Machine-learning estimates for real and hypothetical materials (not simulated directly):

ML-r²SCAN and r²SCAN+rVV10 run on triclinic NaI·2H₂O (P1̄) finished: electronic dielectric constant = 2.6
ML-HSE06 hybrid DFT run on orthorhombic Be₂TeO(117) slab (Fmmm), from the bulk band edges finished: valence band maximum below the vacuum level = 5.6 eV
ML-r2SCAN meta-GGA run on amorphous 59.1ZrO₂·27.3HfO₂·10.2Nb₂O₅·3.4Y₂O₃ (remark: a learned potential made the glass) finished: static dielectric constant = 23
ML-r²SCAN+U+rVV10 run on orthorhombic Sn₃TiHf₄O₁₀ (Pmma) finished: estimated electronic band gap = 0.0 eV
an ML model of an optimally tuned hybrid with spin-orbit coupling run on SnCd2MnS4 (P6322) finished: estimated electronic band gap = 1.5 eV
ML-HSE06 hybrid DFT run on AgMnFeO4 (P2/m), (110) surface, from the bulk band edges finished: valence band maximum below the vacuum level = 6.4 eV
ML-r²SCAN+rVV10 run on amorphous P31Se69 (remark: a learned potential made the glass) finished: per-atom formation energy = 0.0 eV per atom
ML-r2SCAN meta-GGA run on monoclinic Cr₂O₉Se₂ (P2₁/c) finished: me* = 7 m0